Rough figures, taken from calculations and perturbed at random.

We consider diffusion of the Zn_Rh-V_Rh complex in fcc Rh (Fm3̄m, cubic), for which the approximate DFT (r2SCAN) solute-vacancy binding energy (positive = attractive) is 0.0 eV.
Here the solute-vacancy binding energy (positive = attractive) for Cr migration by the vacancy mechanism in Ru (P63/mmc, hcp, on Ru's site, paired with a vacancy of Ru) is given by approximate DFT (r2SCAN) as 0.05 eV.
For Au migration by the vacancy mechanism in Cu (Fm-3m, fcc, on Cu's site, paired with a vacancy of Cu), the solute-vacancy binding energy (positive = attractive) expected from approximate DFT (r2SCAN) is 0.16 eV.
Our approximate DFT (r2SCAN) estimate of the solute-vacancy binding energy (positive = attractive) for diffusion of the Co_Cu-V_Cu complex in fcc Cu (Fm3̄m, cubic) is about 0.01 eV.
The approximate DFT (r2SCAN) functional places the solute-vacancy binding energy (positive = attractive) for Cr migration by the vacancy mechanism in Pt (Fm-3m, fcc, on Pt's site, paired with a vacancy of Pt) (remark: In r2SCAN the guest polarises the host, so that the supercell has 14 Bohr magnetons at the lowest form, and 8 at the saddle) at about 0.1 eV.
Within the approximate DFT (r2SCAN) approximation, the solute-vacancy binding energy (positive = attractive) for diffusion of the Pt_Cu-V_Cu complex in fcc Cu (Fm3̄m, cubic) takes the value 0.0 eV.
Approximate DFT (r2SCAN) puts the solute-vacancy binding energy (positive = attractive) for diffusion of the Ag_Ti-V_Ti complex in hcp Ti (P6₃/mmc, hexagonal) at about 0.1 eV.
The short answer is that the approximate DFT (r2SCAN) solute-vacancy binding energy (positive = attractive) for diffusion of the Ge_Pt-V_Pt complex in fcc Pt (Fm3̄m, cubic) is about 0.23 eV.
The approximate DFT (r2SCAN) functional places the solute-vacancy binding energy (positive = attractive) for diffusion of the Ru_Nb-V_Nb complex in bcc Nb (Im3̄m, cubic) at about 0.23 eV.
Property: solute-vacancy binding energy (positive = attractive); system: diffusion of the Nb_Ti-V_Ti complex in hcp Ti (P6₃/mmc, hexagonal); approximate DFT (r2SCAN) value: about 0.04 eV.
